ML-r2SCAN meta-GGA gives the (01-12) surface of Ca3N2 (R-3c) an E_vac − E_VBM of 2.96 eV.